Approximate values: calculated results with some random noise added.

At the approximate DFT-HSE06 level, the association energy for n-type limit, E_F = E_c (positive = bound) for N on O's site next to N on O's site in anatase TiO2 (I41/amd) (remark: a level of N_O–N_O may be missing) is -0.1 eV.
Method: approximate PBE0; property: association energy for N_{O}^5+ + Sr_{Hf}^0 → (N_{O}–Sr_{Hf})^5+ (positive = bound); structure: N replacing O next to Sr replacing Hf in hafnia (HfO2) (Pca2_1) (remark: the host may rearrange around N_O–Sr_Hf(+5); N_O–Sr_Hf(+5) may not be converged; the host may rearrange around N_O(+5); N_O(+5) may not be converged); value: about 1.50 eV.
The value we adopt for the approximate DFT-HSE06 association energy for n-type limit, E_F = E_c (positive = bound) of Al replacing Ga next to Zr replacing Ga in beta-gallium(III) oxide (C2/m) is -0.19 eV.
The approximate DFT-r2SCAN association energy for Sr_{Hf}^0 + Zr_{Hf}^0 → (Sr_{Hf}–Zr_{Hf})^0 (positive = bound) for Sr replacing Hf next to Zr replacing Hf in monoclinic hafnia (remark: the host may rearrange around Sr_Hf(0)) is about -0.15 eV.
If approximate DFT-HSE06 is used for Mn on Ga's site next to interstitial Ga in wurtzite GaN (P63mc) (remark: Mn_Ga–Ga_i(+1) has rearranged away from the named sites), the resulting association energy for n-type limit, E_F = E_c (positive = bound) is about 2.07 eV.
In the approximate DFT-HSE06 description of W replacing In next to Zn replacing In in bixbyite indium(III) oxide, the association energy for n-type limit, E_F = E_c (positive = bound) is 1.41 eV.
The association energy for Li_{Ga}^+ + P_{N}^+ + 2 h⁺ → (Li_{Ga}–P_{N})^4+ (positive = bound) for Li replacing Ga next to P replacing N in gallium(III) nitride (GaN) (remark: Li_Ga–P_N(+4) can rearrange into a lower defect; Li_Ga–P_N(+4) has rearranged away from the named sites; Li_Ga–P_N can rearrange into a lower defect), according to approximate DFT-HSE06, is 4.20 eV.
Property: association energy for F_{O}^- + P_{Si}^+ → (F_{O}–P_{Si})^0 (positive = bound); system: F replacing O next to P replacing Si in disilicon dinitride oxide (Si2N2O) (Cmc2_1); approximate DFT-r2SCAN value: 2.0 eV.
